crystal; functional; remark; electron barrier [eV]
In2AsP(001) contacted by Sr5Si3; ML-r²SCAN with HSE06 band edges; this method failed a lab check; -0.19